Properties predicted by machine learning for possibly hypothetical materials:

According to ML-r2SCAN+rVV10 with HSE06 band edges, the Pt3Sn(111)/zirconia(100) (polar orthorhombic hafnia type) interface has an electron barrier of 1.85 eV. According to ML-r2SCAN+U+rVV10, LuMnO4 [P3121] has a shear modulus of 44.2 GPa. According to ML-r2SCAN+D4, NbW2Se2S4 [R3m] has a bulk modulus of 53 GPa. According to ML-r2SCAN+rVV10, the (101) face of Sr3Ag8TiNb3O13 [P-1] has a work function of 3.48 eV. According to ML-r²SCAN, the (010) face of BeGeAsP [Cc] (from the bulk band edges) has an ionization energy of 5.30 eV. According to ML-r2SCAN+rVV10, Mg3Fe2Ge2Te9 [I-4] has a shear modulus of 12.7 GPa. According to ML-r²SCAN, LaNb3S9 [P21/m] has an electron effective mass of 1.06 electron masses. At the ML-r2SCAN+rVV10 with HSE06 band edges level, Ir(001) on PbF2(110) (fluorite structure) shows an electron barrier of 2.92 eV. According to ML-r²SCAN, BaZnIn2Pt2 [P-3m1] has a plasma frequency of 4.99 eV. At the ML-r2SCAN+rVV10 with HSE06 band edges level, the aluminum(111)/zirconia(001) (baddeleyite type) interface shows an electron barrier of 0.90 eV. According to ML-r²SCAN, Li3LuAs2 [P-3m1] has a bulk modulus of 59 GPa. At the ML-r²SCAN level, SnSb2Te3 [P3m1] shows an estimated band gap of 0.05 eV.